A fitted model's guesses for real and hypothetical materials (not simulated directly).

Calculations on melt-quenched amorphous Zr0.57Hf0.26La0.17O1.92 with ML-DFT (r2SCAN) (remark: a learned potential made the glass) yield a static dielectric constant of 23.0.